These calculated values have been blurred a little, so none is exact

Calculations on S on C's site next to a vacancy of Si in 4H-SiC with approximate HSE06 (remark: S_C–v_Si can rearrange into a lower defect; v_Si can rearrange into a lower defect) yield a binding energy for S_C(+2) + v_Si(-1) → S_C–v_Si(+1) of 3.97 eV.

With approximate HSE06, we obtain for the nearest-neighbour configuration of Zr occupying one Hf site and Ti on the Hf sublattice in polar orthorhombic HfO2 a binding energy of the complex formed via Ti_Hf(+1) + Zr_Hf(0) → Ti_Hf–Zr_Hf(+1) of 0.62 eV.

Calculations on the F_O substitutional defect paired with La substituting for Hf at nearest-neighbour distance in HfZrO4 (space group Pc) (an ordered alloy) with approximate HSE06 yield a transition level below conduction band (-1/-2) of 0.61 eV.

With approximate HSE06, we obtain for Hf_Al–V_Al pair carrying total charge -2 in Al2O3 (space group C2/m) (θ-phase) an activation energy for migration (along [0 1 0]) of 3.11 eV.